# Machine-learning estimates for materials that may not exist (not first-principles results)

Calculations on germanium-arsenic-tellurium-selenium glass (48 at.% Ge, 26 at.% As, 15 at.% Te and 11 at.% Se) with ML-DFT-r2SCAN (remark: a learned potential made the glass) yield a static relative permittivity εr of 23.6.
With ML-DFT-r2SCAN, we obtain for amorphous Zr74Sn10Mg10Ti6 oxide (remark: a learned potential made the glass) a static relative permittivity εr of 21.9.
Calculations on Si19.5B14.6Nb1.4O64.5 glass with ML-DFT-r2SCAN (remark: a learned potential made the glass) yield a static relative permittivity εr of 3.85.
Calculations on B23.7Si6.5K5.3Al5.3O59.2 glass with ML-DFT-r2SCAN (remark: a learned potential made the glass) yield a static relative permittivity εr of 4.72.